Surrogate-model predictions

Pt3Si (10-1) (C2/m)/RbNdO2 (10-14) (R-3m) junction | ML-estimated r2SCAN+rVV10 (remark: this method failed a lab check: work of separation) | work of separation: 1.39 J m⁻²
KPrO2 (10-14) (R-3m)/ZrS3 (001) (P21/m) junction | ML-estimated r2SCAN+rVV10 | work of separation: 0.6 J m⁻²
I4/mmm SrGa4(101) on P63/mmc CuS(0001) | ML-estimated r2SCAN+rVV10 | work of separation: 1.51 J m⁻²
V (100) (Im-3m)/Mo5Si3 (110) (I4/mcm) junction | ML-estimated r2SCAN+rVV10 | work of separation: 4.45 J m⁻²
Fm-3m K2S(111) on P63mc BeO(10-10) | ML-estimated r2SCAN+rVV10 | work of separation: 0.48 J m⁻²
BeTe (110) (F-43m)/HgCdO2 (100) (C2/m) junction | ML-estimated r2SCAN+rVV10 | work of separation: 0.94 J m⁻²
SmRh (110) (Pm-3m)/ZnGa2O4 (100) (Fd-3m) junction | ML-estimated r2SCAN+rVV10 (remark: this method failed a lab check: work of separation) | work of separation: 3.05 J m⁻²
Hf (0001) deposited on NaF (001) (rock salt structure) | ML-estimated r2SCAN+rVV10 (remark: this method failed a lab check: a work of adhesion's change between two substrates) | work of separation: 0.57 J m⁻²
Pnnm RuSb2(110) on P-3m1 Hf2N2S(0001) | ML-estimated r2SCAN+rVV10 | work of separation: 0.6 J m⁻²
MgAg (110) (Pm-3m)/Ti3Ge (110) (I-4) junction | ML-estimated r2SCAN+rVV10 | work of separation: 2.1 J m⁻²
Ag (111) (Fm-3m)/MoB2 (01-12) (R-3m) junction | ML-estimated r2SCAN+rVV10 | work of separation: 2.37 J m⁻²
LaSn3 (110) (Pm-3m)/MnIr (110) (P4/mmm) junction | ML-estimated r2SCAN+rVV10 | work of separation: 2.73 J m⁻²
Pm-3m YPt3(100) on Pnma Ru4Si3(001) | ML-estimated r2SCAN+rVV10 | work of separation: 3.95 J m⁻²
Fe (110) deposited on ZnF2 (100) (rutile structure) | ML-estimated r2SCAN+rVV10 (remark: this method has passed no lab check, and failed one on pairs that react) | work of separation: 1.31 J m⁻²
Mg2NF (100) (I41/amd)/CaS (100) (Fm-3m) junction | ML-estimated r2SCAN+rVV10 | work of separation: 0.57 J m⁻²
Pm-3m FeNi3(110) on R-3 MgTiO3(0001) | ML-estimated r2SCAN+rVV10 (remark: this method failed a lab check: work of separation) | work of separation: 1.59 J m⁻²